Surrogate-model predictions

hexagonal gallium nitride, Cu_i-Ge_Ga associate by surrogate DFT-HSE06 (remark: shallow levels aren't counted) => transition level above valence band (+2/0) 2.55 eV
m-hafnium oxide, Cu_i-W_Hf associate by ML-estimated DFT-HSE06 => binding energy (positive if they attract) (W_Hf(0) + Cu_i(+1) → W_Hf–Cu_i(+1)) 0.39 eV
zincblende aluminum arsenide, V_Al-Nb_Al associate by ML-DFT-HSE06 (remark: shallow levels aren't counted) => transition level above valence band (-1/-2) 1.63 eV
HZO [Pc], P_Hf-C_O associate, modeled as an ordered alloy by estimated DFT-HSE06 => binding energy (positive if they attract) (C_O(+4) + P_Hf(+1) → C_O–P_Hf(+5)) 2.04 eV
sinoite (disilicon dinitride oxide), Se_N-O_N associate by surrogate DFT-HSE06 (remark: shallow levels aren't counted) => transition level above valence band (0/-2) 5.32 eV
w-aluminum nitride, Mn_i-Ga_Al associate by surrogate DFT-HSE06 (remark: shallow levels aren't counted) => transition level above valence band (+2/+1) 2.05 eV
diamond (carbon), Sn_C-In_C associate by ML-DFT-HSE06 => binding energy (positive if they attract) (In_C(-1) + Sn_C(0) → In_C–Sn_C(-1)) -2.12 eV
rutile (titanium dioxide), K_i-F_O associate by surrogate DFT-HSE06 => binding energy (positive if they attract) (between neutral defects) -0.04 eV
corundum (alumina), V_O-Cd_Al associate by surrogate DFT-HSE06 => binding energy (positive if they attract) (Cd_Al(0) + v_O(+2) → Cd_Al–v_O(+2)) 0.93 eV
zincblende zinc sulfide, migration of the hafnium interstitial, q=+3 by surrogate DFT-HSE06 => migration barrier 1.39 eV
wurtzite zinc oxide, migration of the Ge_Zn–V_Zn pair, q=0 by surrogate DFT-r2SCAN => migration barrier 1.7 eV
diamond-cubic Ge [Fd-3m], Mo on Ge's site next to interstitial Li by estimated DFT-HSE06 (remark: shallow levels aren't counted) => transition level above valence band (+2/+1) 0.08 eV
alpha-quartz germanium dioxide [P3121], Na_i-C_O associate by ML-predicted DFT-HSE06 (remark: shallow levels aren't counted) => transition level below conduction band (+3/+2) 3.97 eV
IGZO [P2/m], N_O-B_Ga associate, modeled as an ordered alloy by surrogate DFT-HSE06 (remark: shallow levels aren't counted) => transition level above valence band (+3/0) 1.4 eV
monoclinic zirconia, Cl_i-F_O associate by surrogate DFT-HSE06 (remark: shallow levels aren't counted) => transition level above valence band (+3/+2) 0.33 eV
h-boron nitride, N_B-Li_B associate by ML-estimated DFT-HSE06 => binding energy (positive if they attract) (between neutral defects) 3.37 eV